Surrogate-model predictions

[ML-predicted r²SCAN+rVV10] Hf5Si3(0001) [P6_3/mcm]/yttrium monoselenide (100) [Fm-3m] junction: interface separation energy = 1.88 J m⁻²
[ML-predicted r²SCAN+rVV10] strontium manganite (111) [Pm-3m]/CsS(010) [Immm] junction: interface separation energy = 0.99 J m⁻²